## CsNa2BiS3 (cesium sodium bismuth sulfide) (P2_1/c)
ML-r2SCAN + spin-orbit coupling results
SOC-induced conduction-band spin splitting: 0.0 meV

## MgCaSbBr (R-3m)
ML-r2SCAN + spin-orbit coupling results
SOC-induced conduction-band spin splitting: 0.0 meV

## Ti2NbAl2PO12 (P-1)
ML-r2SCAN + spin-orbit coupling results
SOC-induced conduction-band spin splitting: 0.0 meV

## Ba2Ag4SnTe6 (barium silver tin telluride) (R3c)
ML-r2SCAN + spin-orbit coupling results
SOC-induced conduction-band spin splitting: 1.2 meV